Learned estimates of DFT results for possibly hypothetical materials (not calculations):

monoclinic Ni5PdSe12 (space group #12) / ML-r²SCAN+rVV10 / formation energy with spin-orbit coupling: -0.3 eV/atom